Machine-learning estimates, not calculations

## monoclinic zirconium oxide (P2₁/c), Cu–Ta complex (Cu_{Zr}–Ta_{Zr})
estimated HSE06 results
complex binding energy ((Cu_{Zr}-Ta_{Zr})¹⁺ from Cu_{Zr}⁰ + Ta_{Zr}¹⁺, positive = bound): 0.21 eV